Q: What does ML-r2SCAN+rVV10 give for tetragonal BaSc$_{5}$Se$_{8}$ (barium scandium selenide) (space group I$\bar{4}$)?
A: The bulk elastic modulus is 63 GPa.